Formula	Space group	Method	Modulus of rigidity (G) [GPa]
orthorhombic La₂TiN₃	Immm, orthorhombic	ML-GGA-PBEsol	78
orthorhombic V₂RuGe₄	Immm, orthorhombic	ML-r2SCAN meta-GGA	96
trigonal MgGe₂S₂	P3̄m1, trigonal	ML-r²SCAN+rVV10	36.3
monoclinic C₁₆H₁₃Br₂NO	P2₁/m, monoclinic	ML-r²SCAN+rVV10	5.0
monoclinic Cs₅V₁₀O₂₇F	P2₁/c, monoclinic	ML-r2SCAN meta-GGA	12.9
Rb3CrF6	C2/c	ML-r2SCAN meta-GGA	14.4
Mn2CoGe	Imm2	ML-r2SCAN meta-GGA	53
orthorhombic Sr₅SiSb₂	Pnma, orthorhombic	ML-r²SCAN+rVV10	21.6
trigonal Li₂AmBr₆	P3̄1m, trigonal	ML-r²SCAN+rVV10	8.7
orthorhombic Sc₅Mg₄Pd₂	Pca2₁, orthorhombic	ML-r2SCAN meta-GGA	24.2
hexagonal Nb₃Ga₂FeCo₆	P6₃/mmc, hexagonal	ML-GGA-PBEsol	102
triclinic Rb₃CaSc₂Te₆N	P1, triclinic	ML-r²SCAN+rVV10	11.0